Estimates for ideal, clean interfaces

Pm(0001) deposited on CoSi2(111) | surrogate r²SCAN+rVV10 | interfacial work of separation 4.05 J m-2
NdSe(100) deposited on Ni3Se2(10-11) | surrogate r²SCAN+rVV10 | interfacial work of separation 1.65 J m-2
Ir2Si(100) deposited on AlAs(110) | surrogate r²SCAN+rVV10 (remark: this method failed a lab check: work of separation) | interfacial work of separation 3.04 J m-2
V3Sb(100) deposited on YbSi2(11-20) | surrogate r²SCAN+rVV10 | interfacial work of separation 2.55 J m-2
Mo5Si3(101) deposited on GdScO3(110) | surrogate r²SCAN+rVV10 (remark: this method failed a lab check: work of separation) | interfacial work of separation 1.97 J m-2
Ta(110) deposited on NaScO2(10-14) | surrogate r²SCAN+rVV10 (remark: this method failed a lab check: work of separation) | interfacial work of separation 0.99 J m-2
NbAs(001) deposited on Hf5Te4(110) | surrogate r²SCAN+rVV10 | interfacial work of separation 2.51 J m-2
Nb(110) on ZrN(110) (rock salt structure) | surrogate r²SCAN+rVV10 (remark: this method has passed no lab check, and failed one on pairs that react) | interfacial work of separation 3.83 J m-2
C2/m TaSb2(20-1) on I4/mcm CuAl2(101) | surrogate r²SCAN+rVV10 | interfacial work of separation 1.63 J m-2
Pd2Si(11-21) deposited on MgTi2O5(001) | surrogate r²SCAN+rVV10 (remark: this method failed a lab check: work of separation) | interfacial work of separation 1.49 J m-2
AlTi4N3(0001) deposited on Dy(10-10) | surrogate r²SCAN+rVV10 | interfacial work of separation 2.88 J m-2
MnSb(10-10) deposited on ZrSi2(021) | surrogate r²SCAN+rVV10 | interfacial work of separation 1.73 J m-2
VN(100) deposited on Cu3Al(021) | surrogate r²SCAN+rVV10 | interfacial work of separation 1.66 J m-2
P63/mmc ScAl3C3(0001) on Cmcm BaPdS2(010) | surrogate r²SCAN+rVV10 | interfacial work of separation 2.02 J m-2
Ag(001) on TiSi-ended Ti5Si3(10−11) (Mn5Si3 structure) | surrogate r²SCAN+rVV10 (remark: this method has passed no lab check, and failed one on pairs that react) | interfacial work of separation 2.3 J m-2
InAs(110) deposited on RuSb2(010) | surrogate r²SCAN+rVV10 | interfacial work of separation 1.21 J m-2
Pd3Sn(100) deposited on TmOI(001) | surrogate r²SCAN+rVV10 (remark: this method failed a lab check: work of separation) | interfacial work of separation 0.96 J m-2
P4bm Ba2TiSi2O8(100) on P42/mnm GeO2(100) | surrogate r²SCAN+rVV10 | interfacial work of separation 0.9 J m-2
LaCu2(0001) deposited on HfB2(10-11) | surrogate r²SCAN+rVV10 | interfacial work of separation 3.23 J m-2
Ti6O(10-10) deposited on β-Co(110) | surrogate r²SCAN+rVV10 | interfacial work of separation 5.54 J m-2
CuInSe2(110) deposited on Bi2Se3(0001) | surrogate r²SCAN+rVV10 | interfacial work of separation 0.22 J m-2
LaZn5(0001) deposited on BeO2H2(101) | surrogate r²SCAN+rVV10 (remark: this method failed a lab check: work of separation) | interfacial work of separation 0.65 J m-2
Ga4GeO8(20-1) deposited on MgTe(10-10) | surrogate r²SCAN+rVV10 | interfacial work of separation 0.86 J m-2
TaAs(103) deposited on LiPd(10-11) | surrogate r²SCAN+rVV10 | interfacial work of separation 2.02 J m-2